Within ML-r²SCAN+rVV10 with HSE06 band edges, Ag₂SO₄(001) covered by In(001) (remark: this method failed a lab check) is found to have a Schottky barrier to the conduction band of 1.13 eV.
Ti₆IrPd₅ (Immm) was studied in ML-r2SCAN, where its shear elastic modulus equals 63 GPa.
Within ML-r²SCAN with HSE06's shift, amorphous Te₀.₆₃Zn₀.₃₇O₁.₆₃ (remark: a learned potential made the glass; this method failed a lab check) is found to have an estimated Eg (Tauc) of 3.72 eV.
Within ML-r2SCAN, Ca₃MgCd₃Ag₂₄Sb (P4/mmm) is found to have an estimated energy band gap of 0.00 eV.
Within ML-r²SCAN+U+rVV10, the C₇H₃Br₂NO(001) surface (P1̄) is found to have an ionization energy of 5.80 eV.
Within ML-r²SCAN with HSE06 band edges, a Cr-for-Ga substitution (CrGa) in InGaP₂ (R3m) (remark: further charges may be stable) is found to have an ε(0/-1) − Ev of 0.89 eV.
Within ML-r²SCAN+rVV10, Ba₂NiRhBi₄ (Amm2) is found to have an estimated energy band gap of 0.00 eV.
Within ML-r²SCAN+rVV10, Bi(IO₃)(WO₃) (P2₁/c) is found to have a shear elastic modulus of 32.3 GPa.